Compound & Theory & Valence offset (film less substrate) [eV] \\
\hline
cubic GaP(110)/cubic Rb2O(110) heterostructure & ML-r2SCAN+rVV10 with HSE06 band edges & 0.40 \\
monoclinic Sc2Si2O7(010)/tetragonal CaCrO4(100) heterostructure & ML-r2SCAN+rVV10 with HSE06 band edges & 0.67 \\